Predictions of a model fitted to DFT for real and hypothetical materials

Calculations on F-terminated diamond(110) contacted by TiSi with ML-r2SCAN with HSE06 band edges (remark: this method failed a lab check) yield a Schottky barrier height for electrons of 0.9 eV.
Calculations on InGaAs₂(001) contacted by PdSn₄ with ML-r2SCAN with HSE06 band edges (remark: this method failed a lab check) yield a Schottky barrier height for electrons of 0.0 eV.